Machine-learning estimates, not calculations

compound & method & remark & work of separation [J/m²] \\
\hline
P63/mmc Zr2InN(0001) on Pnma SrSnO3(001) & ML-estimated r2SCAN+rVV10 & this method failed a lab check: work of separation & 4.53 \\
Pm-3m HoRh(111) on I41/amd Mo2N(001) & ML-estimated r2SCAN+rVV10 & - & 3.31 \\